Estimated by a model fitted to DFT

Task: estimate the ML-estimated r2SCAN+rVV10 result for Cu2MgSiS4(010) covered by ZrSi2(010) (remark: this method failed a lab check: work of separation).
Answer: work of separation 1.46 J/m2

Task: estimate the ML-estimated r2SCAN+rVV10 result for Cmcm CaSO4(001) on I41/amd YPO4(100).
Answer: work of separation 0.58 J/m2

Task: estimate the ML-estimated r2SCAN+rVV10 result for ScSb(100) covered by NdHg(100).
Answer: work of separation 1.52 J/m2

Q: What does ML-estimated r2SCAN+rVV10 give for P6/mmm VB2(10-12) on Fm-3m Al(100)?
A: The work of separation is 3.21 J/m2.

Task: estimate the ML-estimated r2SCAN+rVV10 result for InGaP2(001) [zincblende (100)] covered by Pt2Si(100) (remark: this method failed a lab check: work of separation).
Answer: work of separation 1.65 J/m2

Task: estimate the ML-estimated r2SCAN+rVV10 result for MoO3(100) covered by DyCl3(001).
Answer: work of separation 0.02 J/m2

Q: What does ML-estimated r2SCAN+rVV10 give for Pm-3m LaB6(111) on Pm-3m LaSn3(111)?
A: The work of separation is 1.16 J/m2.

Q: What does ML-estimated r2SCAN+rVV10 give for ZrSi2(010) covered by NdHg(110)?
A: The work of separation is 2.61 J/m2.

Task: estimate the ML-estimated r2SCAN+rVV10 result for I4/mmm Ba2ZrO4(110) on P-3m1 SrMg2N2(10-11).
Answer: work of separation 1.23 J/m2

Task: estimate the ML-estimated r2SCAN+rVV10 result for c-BN(100) covered by monoclinic HfZrO4(001) [ferroelectric hafnia (100)].
Answer: work of separation 5.08 J/m2

Task: estimate the ML-estimated r2SCAN+rVV10 result for SbI3(0001) covered by hexagonal Co(0001) (remark: this method failed a lab check: work of separation).
Answer: work of separation 0.91 J/m2

Q: What does ML-estimated r2SCAN+rVV10 give for Mg3Sb2(10-11) covered by Na2Se(111)?
A: The work of separation is 0.66 J/m2.